Machine-learning estimates, not calculations

When one Al atom in place of a host Ga atom in the first coordination shell of a single In atom replacing Ga in zinc-blende GaAs is calculated with ML-HSE06, the energy lowering upon pairing, Al_Ga(0) + In_Ga(0) → Al_Ga–In_Ga(0) is -0.01 eV. We ran ML-predicted HSE06 on the O_Y substitutional defect paired with substitutional Be on the Y site at nearest-neighbour distance in bixbyite Y2O3 (remark: shallow levels aren't counted) and found that its depth of the 0/-1 level below the CBM is 2.77 eV.